In4BiSb3Te12 (Pbam), interstitial In, in the growth that favours it most | ML-r²SCAN+rVV10 with HSE06 band edges (remark: further charges may be stable) | formation energy with Fermi level in mid gap 1.1 eV
GeTe (R3m), Ga on Ge's site, in the growth that favours it most | ML-r²SCAN+rVV10 with HSE06 band edges (remark: further charges may be stable) | formation energy with Fermi level in mid gap 0.4 eV
Sn<sub>2</sub>RuNiNb<sub>2</sub> (#122), Bi<sub>Sn</sub>, in the growth that favours it most | ML-r²SCAN with HSE06 band edges (remark: further charges may be stable) | formation energy with Fermi level in mid gap 0.1 eV
Zn<sub>3</sub>HgSe<sub>4</sub> (#215), F<sub>Se</sub>, in the growth that favours it most | ML-r²SCAN with HSE06 band edges (remark: further charges may be stable) | formation energy with Fermi level in mid gap 1.1 eV
MgZrO3 (R3c), interstitial H | an ML model of the study of a defect (r²SCAN, against HSE06's band edges) (remark: further charges may be stable) | defect's formation energy in mid-gap, under the growth that favours it 0.9 eV
Sr<sub>3</sub>CoC<sub>3</sub>N<sub>3</sub> (#176), O<sub>N</sub>, in the growth that favours it most | ML-r²SCAN with HSE06 band edges (remark: further charges may be stable) | formation energy with Fermi level in mid gap 2.1 eV
Ho2O3 (Ia-3), Ca on Ho's site, in the growth that favours it most | ML-r²SCAN with HSE06 band edges (remark: further charges may be stable) | formation energy with Fermi level in mid gap -0.2 eV
SnAuTh (#216), V<sub>Au</sub>, in the growth that favours it most | ML-r²SCAN with HSE06 band edges (remark: further charges may be stable) | formation energy with Fermi level in mid gap 0.8 eV
Mg2SnSiP4 (I-4), Pr on Mg's site, in the growth that favours it most | ML-r²SCAN with HSE06 band edges (remark: further charges may be stable) | formation energy with Fermi level in mid gap 1.6 eV
TiBa<sub>2</sub>S<sub>4</sub> (#62), F<sub>S</sub>, in the growth that favours it most | ML-r²SCAN+rVV10 with HSE06 band edges (remark: further charges may be stable) | formation energy with Fermi level in mid gap 0.6 eV
zinc silicon nitride (#33), H<sub>i</sub>, in the growth that favours it most | ML-r²SCAN with HSE06 band edges (remark: further charges may be stable) | formation energy with Fermi level in mid gap 2.0 eV
Tl<sub>2</sub>Sb<sub>2</sub>O<sub>9</sub>As<sub>2</sub> (#14), V<sub>As</sub>, in the growth that favours it most | ML-r²SCAN with HSE06 band edges (remark: further charges may be stable) | formation energy with Fermi level in mid gap 3.4 eV
TcBa<sub>3</sub>LiO<sub>6</sub> (#15), V<sub>Tc</sub>, in the growth that favours it most | ML-r²SCAN with HSE06 band edges (remark: further charges may be stable) | formation energy with Fermi level in mid gap 2.3 eV
La2TiO5 (Pnma), interstitial Ti, in the growth that favours it most | ML-r²SCAN with HSE06 band edges (remark: further charges may be stable) | formation energy with Fermi level in mid gap -1.8 eV
SnCa<sub>2</sub>SiP<sub>4</sub> (#82), Ge<sub>P</sub>, in the growth that favours it most | ML-r²SCAN with HSE06 band edges (remark: further charges may be stable) | formation energy with Fermi level in mid gap 1.4 eV
HgBaSe<sub>2</sub> (#26), H<sub>i</sub>, in the growth that favours it most | ML-r²SCAN+rVV10 with HSE06 band edges (remark: further charges may be stable) | formation energy with Fermi level in mid gap 1.0 eV